The following values are all machine-learning estimates of the named functional's results, rather than calculations or measurements. Some random noise has been added.

For the Au interstitial at the junction of Ru2Si and SiGe (001) (remark: an idealized interface), the interface segregation energy at the surrogate DFT-r2SCAN level of theory is -1.5 eV.
Going by surrogate DFT-r2SCAN, the best-site segregation energy (interface minus semiconductor interior) for the W interstitial at the boundary between Ge (111) and a film of MoSi2 (remark: an idealized interface) should be about -3.65 eV.
Q: What is the surrogate DFT-r2SCAN dopant segregation energy (positive if the dopant prefers the semiconductor interior to every interface site) for the Ca5Ge3/Si (001) heterointerface hosting the B_i defect (remark: an idealized interface)? A: about -3.0 eV.
Surrogate DFT-r2SCAN predicts the interface segregation energy for a-Ho2Si2O7 on Si (001) with a single Pd interstitial at the interface (remark: an idealized interface; a learned potential made the glass) to be about -0.5 eV.
